{"formula": "Ca₅BaS₆", "sg": "C2/m, No. 12", "xc": "ML-HSE06", "ion-clamped dielectric constant": 4.45}
{"formula": "TiNbFe₄GeSb₂", "sg": "Cm, No. 8", "xc": "ML-r2SCAN", "predicted bandgap [eV]": 0.00}